Estimates only: a machine-learned model predicted what each named method would give, and no value below is a calculation or measurement. Some random noise has been added.

The ML-predicted r2SCAN result for the relaxed interfacial work of separation of Rh(111) deposited over 5.8 atoms of Mg per square nanometre on LaPO4(010) (monazite structure) (remark: not checked against measurements) is 1.01 J/m2.
The ML-predicted r2SCAN segregation energy (energy change on moving the dopant from inside the semiconductor to its most stable interface site) for an extra Fe atom between lattice sites at the interface that SiGe3(001) forms with amorphous SiO2 (remark: an idealized interface; a learned potential made the glass) is about -1.1 eV.
With the ML-predicted HSE06 functional, the pair dissociation energy (energy needed to split the neutral pair into isolated neutral defects) for the first-neighbour pair formed by Co at a site normally held by Ge and an interstitial Sc atom in GeO2 (P3121) works out to 6.0 eV.
The ML-predicted r2SCAN prediction for the work of separation of Ag(111) bonded to IrO2(100) (rutile structure) with S at a coverage of 2/3 ML in between (remark: not checked against measurements) is about 0.2 J/m².
Estimated incremental interstitial binding energy for a monovacancy with four N substituted in its first shell in Ge (Fd-3m) after capturing an extra Fe atom between lattice sites (remark: all defects neutral) (ML-predicted HSE06): 1.0 eV.
The predicted work of separation after relaxation for Cu(111)/B-ended MgB2(10-14) (aluminium diboride structure) with 0.11 ML of Ti between film and substrate (remark: this method has passed no lab check, and failed one on pairs that react), using ML-predicted r2SCAN+rVV10, is 2.3 J/m².
The total binding energy that ML-predicted HSE06 assigns to the SeMg3V complex in Ge (Fd-3m) (remark: all defects neutral) is 5.1 eV.
Evaluating the segregation energy (dopant energy at the best interface site minus that inside the semiconductor) for an interface between CuSe2 and Si(001) containing an interstitial Pd atom (remark: an idealized interface) with ML-predicted r2SCAN gives about -0.81 eV.
The predicted defect binding energy (pair and separate parts all uncharged, positive means bound) for the W-on-In substitution immediately neighbouring the Cu_Ga substitutional defect in In0.5Ga0.5As, with In and Ga in alternate (001) planes (the real alloy is mostly random), using ML-predicted HSE06, is about 0.43 eV.
With the ML-predicted r2SCAN functional, the interfacial work of separation for the Zn(0001)-on-Ti-ended Ti2AlC(0001) (211 MAX structure) interface carrying 0.78 ML of Cl (remark: not checked against measurements) works out to about 0.08 J/m2.
[ML-predicted HSE06] The pair binding energy (neutral charge states, negative if unbound) for Cr occupying one Si site next to the Be-on-Si substitution in SiGe, ordered as zinc blende (the real alloy is random) is 0.4 eV.
Checked the ML-predicted r2SCAN+rVV10 work of separation after relaxation for an interface holding 8.5 atoms of B per square nanometre between Sn(100) and lithium niobate-type LiTaO3(10-10) (remark: this method failed a lab check: a work of adhesion's change between two substrates) and got about 0.42 J/m².
Method: ML-predicted r2SCAN+rVV10; property: relaxed work of separation; structure: Rh(111) bonded to X1 oxyorthosilicate-type La2SiO5(100) with 9.5e14 Si atoms per square centimetre in between (remark: this method failed a lab check: a work of adhesion's change between two substrates); value: about 1.4 J/m2.
The ML-predicted HSE06 prediction for the binding energy (neutral pair relative to its separate neutral parts, positive if bound) of a defect pair in In2O3 (Ia-3) with Nb at a site normally held by In next to Ca occupying one In site is 3.18 eV.
Entry for a single S interstitial with a single Ca atom replacing Si as its nearest neighbour in SiGe, ordered as zinc blende (the real alloy is random): ML-predicted HSE06 pair binding energy (neutral charge states, negative if unbound) = about 2.2 eV.
The table lists the ML-predicted HSE06 binding energy (drop in energy from two distant neutral defects to one neutral pair) for α-Al2O3 with an extra Li atom between lattice sites sitting right next to substitutional Mo on the Al site as 0.7 eV.
